Formula  Space group  System  Method  Remark  Result
junction between β-Al0.5In0.25Ga1.25O3 and β-(InxGa1−x)2O3 (x = 0.25), strained to β-Al0.5Ga1.5O3 (001)  -  -  an ML model of a dielectric-dependent hybrid + spin-orbit coupling  this method failed a lab check  CBM of the second layer relative to the first layer -0.56 eV
crystalline Au3WN4/amorphous ZrO2 stack  -  -  ML-DFT-r2SCAN  a learned potential made the glass; this method failed a lab check  effective workfunction Φ_eff 4.44 eV
monoclinic Cu3F8  No. 14  (10-1) surface, from the bulk band edges  ML-DFT-r2SCAN  -  VBM depth below vacuum 9.08 eV
cubic ThPdSn  No. 216  temperature: 300  ML-DFT-r2SCAN  -  r2SCAN-BTE orientationally averaged lattice thermal conductivity at 300 K in the isotopically pure limit 5.6 W/(m K)
hexagonal Ba3(NdO3)N  No. 194  Si on the Nd site, defect formation energy minimized over growth conditions  ML-r²SCAN with HSE06 band edges  further charges may be stable  E_form (E_F at midgap) 1.69 eV
amorphous In77Si14W5Sn4 oxide  -  -  ML-r²SCAN with HSE06's shift  a learned potential made the glass; this method failed a lab check  predicted optical band gap (Tauc) 2.82 eV
rhombohedral Ga3AsS3  No. 160  -  ML-r²SCAN+rVV10  -  hole effective mass 0.77 mₑ
KCdBr3  Pnma  -  ML-DFT-HSE06  -  optical permittivity ε_opt 3.38
ZrOs2 in contact with CdZnTe2(001)  -  -  ML-r²SCAN with HSE06 band edges  this method failed a lab check  Schottky barrier Φ_n 0.79 eV
monoclinic Ba2GeSe2S2  No. 11  -  ML-r²SCAN+rVV10  without LO-TO splitting  top zone-centre optical mode 399 cm-1
La4Te3O12  P1  interstitial La  ML-r²SCAN with HSE06 band edges  further charges may be stable  (+/0) thermodynamic transition level above the valence band edge 2.82 eV
AlIn6GaP8  P-43m  neutral Ga vacancy, Ga-rich  ML-DFT-r2SCAN  -  ΔE_f 4.87 eV